Values estimated by a neural network for known or invented materials (not first-principles results):

- Hf(0001)/MgWO<sub>4</sub>(010) stack: ML-r2SCAN+rVV10 (remark: this method failed a lab check) separation work 2.1 J/m^2